Learned estimates of DFT results for known or invented materials (not calculations):

[ML-r2SCAN] LaTa3O9 (Pnma): electronic part of the relative permittivity (εel) = 5.1
[ML-r2SCAN] amorphous Al0.89Ti0.11O0.27N0.86 (remark: a learned potential made the glass): static relative permittivity = 12